Estimates, from a fitted model

For each compound: ML-estimated θ_D [K]; ML-estimated bulk modulus [GPa]
MgPd₁.₂₅P₀.₄Sb₀.₆, 240 90
NiS₁.₆₃Se₀.₃₇, 380 90
Fe1 Ga1 Pt2, 260 210
Al1 O4 Te1, 540 120
La₀.₉Sr₀.₁FeAsO₀.₈₅, 300 90
I4/mmm Nb3Mo4, 380 220
Hf1 Sb1, 250 100
Eu2 O11 S3, 320 45
Fe1 Hf1 Nb1 Sc1 W1, 290 150
Al1 Si1 Te3, 190 32
Au1 Fe1 P2, 330 140
NaPr2Sn6, 200 50
Nd0.08La0.92Cu0.4Te2, 210 54
Ba7In4As9, 210 40
CuNiRh, 380 190
Ti2InC0.57N0.43, 500 150
Nd2BAs3, 280 80
Dy₀.₁Zr₀.₉Ga₂ (P6₃/mmc, #194), 380 110
Lu2 O7 Zr2, 500 170
Dy1 I1 S1, 170 25
Sr2CoZn1.9Mg0.1As2O2, 260 69
Gd6 N6 Si1, 390 150
Rh5 Si3, 380 220
Mo1 Ta1 Ti1 V1, 320 180